Machine-learning estimates, not calculations

rutile SnO2 (P42/mnm), Si occupying one O site and Sc substituting for Sn on neighbouring sites | ML-estimated HSE06 (remark: shallow levels aren't counted) | ε(+5/+3) − E_V: 1.76 eV
monoclinic HfO2 (P21/c), Al on Hf's site next to interstitial Na | ML-predicted HSE06 | reaction energy gain for Al_Hf(0) + Na_i(+1) → Al_Hf–Na_i(+1): 0.84 eV
diamond cubic Si, one As atom in place of a host Si atom and Pd occupying one Si site on neighbouring sites | ML-predicted HSE06 | fixed-charge binding energy (q = 0): 0.77 eV
Hf0.5Zr0.5O2 in hafnia's polar orthorhombic form, with Hf and Zr in alternate (001) planes, substitutional P on the Hf site as a nearest neighbour of the F interstitial | ML-estimated HSE06 | pair binding energy at total charge -4: 0.26 eV
wurtzite GaN, Zr on Ga's site next to interstitial Fe | ML-HSE06 | pair binding energy at total charge +3: -0.82 eV
ceria (CeO2) (Fm-3m), first-neighbour pair formed by C occupying one O site and a single Ce vacancy | surrogate HSE06 (remark: shallow levels aren't counted) | ε(0/-2) referenced to the valence band edge: 3.17 eV
ZrSiO4 (I41/amd), Ga on Si's site next to Ge on Zr's site | estimated HSE06 (remark: shallow levels aren't counted) | 0/-1 level, VBM-referenced: 0.91 eV
diamond-cubic Ge (Fd-3m), interstitial Cr next to interstitial Ge | ML-estimated HSE06 (remark: shallow levels aren't counted) | +2/+1 ionization level above the VBM: 0.15 eV
β-Ga2O3 (C2/m), interstitial H and C on the Ga sublattice on neighbouring sites | surrogate HSE06 (remark: shallow levels aren't counted) | +2/0 charge-state transition energy above the VBM: 3.67 eV
monoclinic ZrO2, Mg replacing a Zr atom next to an Y atom occupying a Zr site | estimated HSE06 | binding energy when E_F lies at the conduction band's bottom: -0.25 eV
2H-MoS2 (P63/mmc), scandium substituting for molybdenum paired with a Ta_Mo substitution | ML-predicted HSE06 | neutral-state association energy: -0.11 eV
alpha-Al2O3, F-on-O substitution adjacent to substitutional O on the Al site | ML-estimated HSE06 | complex binding energy with E_F at the conduction band's bottom: 4.04 eV
c-BAs, substitutional Ge on the B site paired with a single B vacancy at nearest-neighbour distance | ML-estimated HSE06 | binding energy for Ge_B(+1) + v_B(0) → Ge_B–v_B(+1): 0.4 eV
4H-SiC, B_C-N_Si pair | ML-predicted HSE06 | binding energy (positive if they attract) (Fermi level at the valence band's top): 1.58 eV
ZnS (F-43m), As_i in the +1 charge state, zinc-blende | estimated HSE06 | migration barrier: 0.84 eV
cubic BN, S on N's site next to W on B's site | ML-HSE06 (remark: shallow levels aren't counted) | energy of the +4/+3 transition above the valence band top: 0.92 eV